Machine-learning estimates, not calculations

[surrogate r²SCAN+rVV10] C2/m TaTe2(20-1) on Pnma LaGaO3(110) (remark: this method failed a lab check: work of separation): W_sep = 0.33 J/m2
[surrogate r²SCAN+rVV10] Ce(111) on NbO(110) (niobium monoxide structure) (remark: this method has passed no lab check, and failed one on pairs that react): W_sep = 3.15 J/m2
[surrogate r²SCAN+rVV10] tetragonal AlInAs₂(001) [zincblende (100)]/trigonal CaMg₂As₂(101̄1) interface: W_sep = 0.8 J/m2
[surrogate r²SCAN+rVV10] hexagonal Co(101̄1)/orthorhombic TiSi(001) interface: W_sep = 3.66 J/m2
[surrogate r²SCAN+rVV10] P21/m TaSe3(001) on P-6m2 NbN(10-12): W_sep = 2.45 J/m2
[surrogate r²SCAN+rVV10] hexagonal PtSb(101̄0)/monoclinic Ba₂ZnO₃(001) interface (remark: this method failed a lab check: work of separation): W_sep = 0.8 J/m2
[surrogate r²SCAN+rVV10] cubic V₃Si(100)/cubic Li₂S(111) interface (remark: this method failed a lab check: work of separation): W_sep = 1.01 J/m2
[surrogate r²SCAN+rVV10] tetragonal FePd(101)/WC-type ZrTe(101̄0) interface: W_sep = 1.38 J/m2
[surrogate r²SCAN+rVV10] hexagonal Ta₅N₆(101̄0)/hexagonal WB₂(0001) interface: W_sep = 4.56 J/m2
[surrogate r²SCAN+rVV10] hexagonal Be(0001)/orthorhombic ThSe₂(101) interface (remark: this method failed a lab check: work of separation): W_sep = 0.67 J/m2
[surrogate r²SCAN+rVV10] R-3m PtTe(0001) on R-3m Bi3Se4(0001): W_sep = 0.3 J/m2
[surrogate r²SCAN+rVV10] orthorhombic BaPd(010)/cubic BN(110) interface (remark: this method failed a lab check: work of separation): W_sep = 0.96 J/m2
[surrogate r²SCAN+rVV10] face-centered cubic Ac(100)/tetragonal Ni₃P(100) interface: W_sep = 3.09 J/m2
[surrogate r²SCAN+rVV10] hexagonal Nd(0001)/orthorhombic Hf₃AlN(010) interface: W_sep = 2.77 J/m2
[surrogate r²SCAN+rVV10] cubic YSe(100)/cubic TiCoSb(110) interface (remark: this method failed a lab check: work of separation): W_sep = 1.82 J/m2
[surrogate r²SCAN+rVV10] tetragonal YSi₂(001)/cubic ZrMo₂(100) interface: W_sep = 4.45 J/m2